ML-r2SCAN+U shifted to the HSE06 gap predicts that O6RaTeW in P312 has a n⊥c (λ = 589 nm) of 2.26.

ML-r2SCAN+rVV10 shifted to the HSE06 gap predicts that Cl6Cs2GeIn in I4/mmm has a n⊥c (λ = 589 nm) of 2.14.

ML-r2SCAN shifted to the HSE06 gap gives CoO6UY in P-31c a n⊥c (λ = 589 nm) of 2.27.

ML-r2SCAN+U shifted to the HSE06 gap gives As2KO8Pa in R-3 a n⊥c (λ = 589 nm) of 1.73.

ML-r2SCAN+rVV10 shifted to the HSE06 gap gives AgF6NaSn in P312 a n⊥c (λ = 589 nm) of 1.48.

ML-r2SCAN shifted to the HSE06 gap gives BeCdSe2 in P3m1 a n⊥c (λ = 589 nm) of 2.59.

ML-r2SCAN shifted to the HSE06 gap gives CuF6W in P-31c a n⊥c (λ = 589 nm) of 1.82.

ML-r2SCAN shifted to the HSE06 gap predicts that CdF3Li in R3c has a n⊥c (λ = 589 nm) of 1.51.

ML-r2SCAN shifted to the HSE06 gap gives BaO4S in I-4 a n⊥c (λ = 589 nm) of 1.61.

ML-r2SCAN shifted to the HSE06 gap predicts that Ca3MnS3 in P6_3/m has a n⊥c (λ = 589 nm) of 2.44.

ML-r2SCAN shifted to the HSE06 gap + SOC gives InSe6Y3 in R3m a n⊥c (λ = 589 nm) of 2.91.

ML-r2SCAN+rVV10 shifted to the HSE06 gap predicts that Bi2Cl12K3Rb3 in P-3 has a n⊥c (λ = 589 nm) of 1.83.

ML-r2SCAN+U+rVV10 shifted to the HSE06 gap predicts that F3Fe in R-3 has a n⊥c (λ = 589 nm) of 1.60.

ML-r2SCAN+U shifted to the HSE06 gap gives Ag3Cs6F34Na15Ni2 in R3c a n⊥c (λ = 589 nm) of 1.60.

ML-r2SCAN shifted to the HSE06 gap predicts that Al3O8PtRb3 in R-3m has a n⊥c (λ = 589 nm) of 1.88.

ML-r2SCAN shifted to the HSE06 gap gives GeMnO6Pb in P312 a n⊥c (λ = 589 nm) of 2.64.